Neural-network predictions for real and hypothetical materials.

With ML-r²SCAN, we obtain for ScSn₂ deposited on AlN(0001̄) an interface energy per unit area of 1.36 J/m².
Calculations on ScZn₁₂ deposited on SiGe(001) with ML-r²SCAN yield an interface energy per unit area of 0.80 J/m².
With ML-r²SCAN, we obtain for Bi on GaN(0001) an interface energy per unit area of 1.40 J/m².
With ML-r²SCAN, we obtain for MoNi₄ deposited on β-Ga₂O₃(010) an interface energy per unit area of 2.12 J/m².
Calculations on HfMo₂ deposited on SiGe(110) with ML-r²SCAN yield an interface energy per unit area of 0.30 J/m².
With ML-r²SCAN, we obtain for ZrGa2 on Si(001) an interface energy per unit area of 0.90 J/m².
With ML-r²SCAN, we obtain for Y5Ge3 on β-Ga2O3(100) an interface energy per unit area of -4.17 J/m².
With ML-r²SCAN, we obtain for Hf₅Ge₃ deposited on AlGaN₂(0001̄) an interface energy per unit area of 0.63 J/m².
With ML-r²SCAN, we obtain for Pd deposited on H-terminated diamond(111) an interface energy per unit area of 0.48 J/m².
Calculations on Au3In on ZnTe(001) with ML-r²SCAN yield an interface energy per unit area of 0.42 J/m².
Calculations on V₂C deposited on Cd₂SeTe(001) with ML-r²SCAN yield an interface energy per unit area of 1.26 J/m².
With ML-r²SCAN, we obtain for ScGa deposited on 4H-SiC(0001̄) an interface energy per unit area of 1.38 J/m².
Calculations on NiGa on GaN(10-10) with ML-r²SCAN yield an interface energy per unit area of 1.41 J/m².
With ML-r²SCAN, we obtain for Ti2Pd on BAs(001) an interface energy per unit area of 0.46 J/m².
Calculations on PdAs₂ deposited on GaP(001) with ML-r²SCAN yield an interface energy per unit area of 0.97 J/m².
Calculations on Pt₂Sn₃ deposited on Si(111) with ML-r²SCAN yield an interface energy per unit area of 0.39 J/m².